Formula  Symmetry  System  Method  Result
Gd3Dy2HfGa  P-3  -  ML-r2SCAN meta-GGA  V/N 28.2 Å^3/atom
CSi  #216  V_C[0], C-rich limit  ML-r2SCAN meta-GGA  unrelaxed defect formation energy 4.86 eV